Surrogate-model predictions

Task: estimate the ML-estimated HSE06 result for a vacancy on the C sublattice complexed with a substitutional Cl impurity at the C site in beta-carborundum.
Answer: association energy (Cl_C• + V_C• -> (Cl_C-V_C)••, isolated defects minus complex) 1.54 eV

Q: What does surrogate r2SCAN give for Sr migration by the vacancy mechanism in GaSb in F-43m (zinc-blende, on Ga's site, paired with a vacancy of Ga, charge -4)?
A: The migration barrier is 2.23 eV.